Estimates from a network trained on simulations for known or invented materials.

Calculations on Ba4Zn2WSeO12 (P4/nmm, No. 129) with ML-DFT (r2SCAN) yield an intensity of the strongest infrared line of 4308 km/mol.
Calculations on In2OF3 (Amm2, No. 38) with ML-r2SCAN+U and HSE06 yield an intensity of the strongest infrared line of 504 km/mol.
Calculations on lithium copper telluride (LiCuTe) (P2_13, No. 198) with ML-DFT (r2SCAN) yield an intensity of the strongest infrared line of 351 km/mol.
With ML-DFT (r2SCAN), we obtain for rubidium barium vanadium oxide (Rb2BaV4O12) (P4/nbm, No. 125) an intensity of the strongest infrared line of 6822 km/mol.